Estimates, from a fitted model

ML-estimated E_g [eV]:
Bi2W0.46Mo0.54O6: 2.68
Al0.14Ga0.86PO4: 7.02
Ba0.49Sr0.51TiO3: 3.37
BaCdGeSe4: 2.55
Dy3Al0.5Si0.95Sn0.05S7: 2.58
Cs13P4N10F3: 2.79
Zn0.7Mg1.3SiO4: 6.80
Pt0.13Ti0.87S2: 0.51